Estimated by a model fitted to DFT

compound; theory; remark; W_sep [J m-2]
Ti5Si4(001) (P41212) on a LiI(100) (Fm-3m) substrate; ML-estimated r2SCAN+rVV10; this method failed a lab check: work of separation; 0.7
P-421c Pd4S(110) on P21/c MoO2(100); ML-estimated r2SCAN+rVV10; -; 1.73
CoAl(110) on N-ended MoN(11−20) (δ-MoN structure); ML-estimated r2SCAN+rVV10; this method has passed no lab check, and failed one on pairs that react; 2.21
TmMg(110) (Pm-3m) on a V6Si5(011) (Ibam) substrate; ML-estimated r2SCAN+rVV10; -; 2.83